# Surrogate-model predictions for materials that may not exist (not first-principles results)

Mg3ZnSb2 (#123), (1 1 2) face by ML-DFT-r2SCAN => WF 3.94 eV
La8Ni2C (#12), (1 0 0) face by ML-DFT-r2SCAN => WF 2.65 eV